Machine-learning estimates, not calculations

With ML-estimated r2SCAN+rVV10, we obtain for hexagonal WN (0001)/β′-TaRu (110) a work per unit area to separate the interface into two free surfaces of 6.07 J/m^2.